All results below come from a machine-learned surrogate that estimates what the named method would give; none is a calculation or measurement. Some random noise has been added.

In the ML-estimated HSE06 description of an interstitial Pt atom and the Be_Hf substitutional defect in adjacent positions in the HfSiO4 lattice, the pair binding strength (energy by which the neutral pair lies below its separate neutral constituents) is about 8.97 eV.
ML-estimated HSE06 binding energy (neutral pair relative to its separate neutral parts, positive if bound) for GaAs (F-43m) containing a single C atom replacing As and the Cr-on-Ga substitution as nearest neighbours: 0.6 eV.
The pair binding energy (energy of the isolated neutral defects minus that of the neutral pair) for the nearest-neighbour pair of the Pt_Si substitutional defect and an interstitial Ti atom in 4H-SiC, according to ML-estimated HSE06, is 3.91 eV.
Note on a pair of adjacent defects in fluorite CeO2 comprising Te on the O sublattice and In at a site normally held by Ce (remark: all defects neutral): pairwise binding energy with ML-estimated HSE06 is 2.2 eV.
If ML-estimated HSE06 is used for the N_i defect next to one Si atom in place of a host Zr atom in monoclinic ZrO2, the resulting association energy (energy released on pairing, with all species neutral) is 1.2 eV.
Property: pair stabilization energy (energy saved by combining two neutral defects into a neutral complex); system: Br on the S sublattice and interstitial Mn in adjacent positions in the MoS2 (P63/mmc) lattice; ML-estimated HSE06 value: -0.1 eV.
Note on an interstitial B atom and a single Cl atom replacing O side by side in quartz-type GeO2 (remark: all defects neutral): defect-pair binding energy with ML-estimated HSE06 is about 0.26 eV.
Property: defect-pair binding energy; system: the first-neighbour pair formed by a vacancy on the Ca sublattice and substitutional Na on the Ca site in fluorite CaF2 (remark: all defects neutral); ML-estimated HSE06 value: -0.1 eV.
Estimated defect binding energy (pair and separate parts all uncharged, positive means bound) for a single Be atom replacing Zn with O at a site normally held by S as its nearest neighbour in ZnS (ML-estimated HSE06): about 0.91 eV.
Modelling a complex of Co at a site normally held by Ga and one Sr atom in place of a host Ga atom at nearest-neighbour separation in In0.5Ga0.5As, with In and Ga in alternate (001) planes (the real alloy is mostly random) with ML-estimated HSE06, one finds that the neutral-pair binding energy is about 0.5 eV.
The ML-estimated HSE06 prediction for the defect-pair binding energy (all species neutral, positive for attraction) of SnO2 (P42/mnm) containing interstitial O and one Ti atom in an interstitial position as nearest neighbours is 3.53 eV.
For the Bi-on-O substitution next to one F atom in an interstitial position in TiO2 (I41/amd), the defect-pair binding energy (all species neutral, positive for attraction) expected from ML-estimated HSE06 is 2.8 eV.
